# Estimates from a network trained on simulations for possibly hypothetical materials (not first-principles results)

Ga0.1875In0.8125P/MgS0.375Se0.3125Te0.3125 heterojunction, strained to GaAs (001) | ML-HSE06 + spin-orbit coupling (remark: this method failed a lab check) | conduction band lineup (second layer measured from the first layer): 0.6 eV
Al0.25Ga0.75As/AlAs0.75Sb0.25 on Si0.72Ge0.28(001) | ML-HSE06 + spin-orbit coupling (remark: this method failed a lab check) | conduction band lineup (second layer measured from the first layer): -0.3 eV